These calculated values have been blurred a little, so none is exact.

With the approximate r2SCAN functional, the interfacial segregation energy relative to bulk GaN for As_N at the Al0.25Ga0.75N/GaN(0001) interface (areal density 0.71 × 10¹⁴ cm⁻²) works out to about 0.00 eV.
We consider lead substituted for germanium or silicon at the interface of Ge grown on Si(110) (areal density 0.8 × 10¹⁴ cm⁻²), for which the approximate r2SCAN dopant segregation energy (interface minus Ge bulk) is about 0.0 eV.
Question: For P_Ge or P_Si at the Si0.5Ge0.5/Ge(001) heterointerface (areal density 1.55 × 10¹⁴ cm⁻²) (remark: the alloy is an ordered stand-in), what is the dopant segregation energy (interface minus Ge bulk) in approximate r2SCAN? Answer: -0.21 eV.
The approximate r2SCAN dopant segregation energy (interface minus Si bulk) for Sb in place of Ge or Si at the interface of Si0.75Ge0.25 on Si(110) (1.19×10¹⁴ per cm²) (remark: the alloy is an ordered stand-in) is about 0.0 eV.
Evaluating the interfacial segregation energy relative to bulk Si0.25Ge0.75 for interstitial Li at the Ge/Si0.25Ge0.75(001) interface (areal density 1.59 × 10¹⁴ cm⁻²) (remark: the alloy is an ordered stand-in) with approximate r2SCAN gives 0.01 eV.
Entry for the Si0.5Ge0.5/Si(001) heterojunction with C on an interfacial Ge or Si site (areal density 0.84 × 10¹⁴ cm⁻²) (remark: the alloy is an ordered stand-in): approximate r2SCAN dopant segregation energy (interface minus Si bulk) = -0.08 eV.
Approximate r2SCAN puts the dopant segregation energy (interface minus Si bulk) for thallium occupying germanium or silicon sites at the interface of silicon grown on (001)-oriented Si0.75Ge0.25 (areal density 0.83 × 10¹⁴ cm⁻²) (remark: the alloy is an ordered stand-in) at -0.13 eV.
In approximate HSE06, the dopant segregation energy (interface minus Ge bulk) associated with H_i at the Ge/Si(001) heterointerface (areal density 1.69 × 10¹⁴ cm⁻²) is -0.24 eV.
The approximate HSE06 number for the dopant segregation energy (interface minus Si bulk) of lead occupying germanium or silicon sites at the interface of silicon grown on (001)-oriented Si0.75Ge0.25 (areal density 1.66 × 10¹⁴ cm⁻²) (remark: the alloy is an ordered stand-in) is 0.05 eV.
Result for antimony occupying germanium or silicon sites at the interface of silicon grown on (001)-oriented Si0.75Ge0.25 (areal density 0.83 × 10¹⁴ cm⁻²) (remark: the alloy is an ordered stand-in), approximate r2SCAN level, dopant segregation energy (interface minus Si bulk): 0.0 eV.
Within the approximate r2SCAN approximation, the interfacial segregation energy relative to bulk AlAs for Al- or Ga-site Ge at the AlAs-on-GaAs(001) interface (areal density 1.56 × 10¹⁴ cm⁻²) takes the value -0.03 eV.
